These calculated values have been blurred a little, so none is exact

[approximate HSE06] alpha-Al2O3 (R-3c), C on the O site next to a Zn atom occupying an Al site (remark: C_O–Zn_Al(+3) has rearranged away from the named sites; C_O(+4) may not be converged): reaction energy gain for C_O(+4) + Zn_Al(-1) → C_O–Zn_Al(+3) = 3.43 eV
[approximate HSE06] beta-Ga2O3 (C2/m), F_O-F_O pair: neutral binding energy = 0.25 eV
[approximate HSE06] polar orthorhombic HfO2, C occupying one O site immediately neighbouring one Sr atom in place of a host Hf atom: -1/-2 thermodynamic level (from VBM) = 3.37 eV
[approximate HSE06] wurtzite AlN (P63mc), gallium replacing an aluminum atom paired with a missing nitrogen atom: distance of the +3/+2 level below the conduction band = 4.98 eV
[approximate HSE06] monoclinic ZrO2 (P21/c), Ca atom occupying a Zr site (remark: the host may rearrange around Ca_Zr(0)): transition level above valence band (0/-2) = 1.6 eV
[approximate HSE06] 3C-SiC, Al atom occupying a Si site paired with B on the Si site: binding energy (Fermi level at the conduction band's bottom) = -0.66 eV
[approximate HSE06] Hf0.5Zr0.5O2 in hafnia's polar orthorhombic form, with Hf and Zr in alternate (001) planes, Sc substituting for Hf in the first coordination shell of Y at a site normally held by Zr: complex binding energy with E_F at the conduction band's bottom = -0.12 eV
[approximate HSE06] diamond cubic Si, Sb_Si-C_i complex: energy of the 0/-1 transition above the valence band top = 0.73 eV
[approximate HSE06] hexagonal GaN, nearest-neighbor pair of a Sc atom occupying a Ga site and a Ca atom occupying a Ga site: binding energy (positive if they attract) (Ca_Ga(0) + Sc_Ga(0) → Ca_Ga–Sc_Ga(0)) = -0.36 eV
[approximate HSE06] α-quartz SiO2, complex of C at an O site and a Cu atom at an interstitial site: location of ε(+1/0) above the valence band edge = 2.96 eV